Estimates from a network trained on simulations for materials that may not exist.

[ML-r2SCAN+U] Mn3V4PdS3O24 (P21212): separation between the lowest conduction band and the next one of the same spin = 0.0 eV
[ML-r²SCAN] nickel gallium sulfide (NiGa2S4) (Cccm): separation between the lowest conduction band and the next one of the same spin = 0.0 eV
[ML-r²SCAN] Gd4Si3O12 (R3c): separation between the lowest conduction band and the next one of the same spin = 0.0 eV
[ML-r2SCAN+U] BaZn2Co4AgF16 (P63/mmc): separation between the lowest conduction band and the next one of the same spin = 0.0 eV
[ML-r2SCAN+U] Ba6Co3ScO12 (P1): separation between the lowest conduction band and the next one of the same spin = 0.0 eV
[ML-r2SCAN+rVV10] UIBrF (R3m): separation between the lowest conduction band and the next one of the same spin = 0.3 eV
[ML-r2SCAN+rVV10] C6H6MnN4O2 (P21/c): separation between the lowest conduction band and the next one of the same spin = 0.0 eV
[ML-r2SCAN+U] IrSnGeO6 (P42nm): separation between the lowest conduction band and the next one of the same spin = 0.0 eV
[ML-r²SCAN] cobalt lead uranium sulfide (Co3Pb2US6) (C2/m): separation between the lowest conduction band and the next one of the same spin = 0.0 eV
[ML-r2SCAN+U] Li2ZnCoF6 (R3): separation between the lowest conduction band and the next one of the same spin = 0.7 eV
[ML-r²SCAN] copper magnesium titanium sulfide (Cu2MgTiS4) (Pnma): separation between the lowest conduction band and the next one of the same spin = 0.0 eV
[ML-r2SCAN+U] MgZn2Fe3Bi(PO4)6 (P1): separation between the lowest conduction band and the next one of the same spin = 0.0 eV